- La3NiSn7 (Amm2, #38): ML-r2SCAN volume-normalised absorption cross-section of a small spherical particle in water over 700–1350 nm 4.3 μm²/μm³
- Ca2Al3Ga (Fmmm, #69): ML-r2SCAN volume-normalised absorption cross-section of a small spherical particle in water over 700–1350 nm 6.1 μm²/μm³
- Ba3La8Sn4Ge (I4/mmm): ML-r2SCAN volume-normalised absorption cross-section of a small spherical particle in water over 700–1350 nm 5.5 μm²/μm³
- Ho2RuB6 (Pbam, #55): ML-r2SCAN volume-normalised absorption cross-section of a small spherical particle in water over 700–1350 nm 3.0 μm²/μm³
- GdMnSi (P4/nmm): ML-r2SCAN volume-normalised absorption cross-section of a small spherical particle in water over 700–1350 nm 4.5 μm²/μm³
- ScRh2In (P4/mmm, #123): ML-r2SCAN volume-normalised absorption cross-section of a small spherical particle in water over 700–1350 nm 4.4 μm²/μm³
- BaLu10Ge5Pb6I2 (P4/nmm, #129): ML-r2SCAN volume-normalised absorption cross-section of a small spherical particle in water over 700–1350 nm 5.0 μm²/μm³
- CaCuAgV (R3m, #160): ML-r2SCAN volume-normalised absorption cross-section of a small spherical particle in water over 700–1350 nm 5.7 μm²/μm³